ML estimates for known or invented materials (not calculations):

[ML-DFT (r2SCAN)] LaGdW₃O₁₂ (P4̄2₁m): distance to the next conduction band = 0.04 eV
[ML-DFT (r2SCAN)] Ba3Cr3In3Pd14 (Amm2): Debye temperature = 236 K
[ML-r²SCAN shifted to the HSE06 gap] LaTmS₃ (P2₁/m): birefringence at long wavelengths = 0.028
[ML-r²SCAN+rVV10] Au₃InPr₂ (Cmcm): states at Fermi level with spin-orbit coupling = 0.600 per eV per atom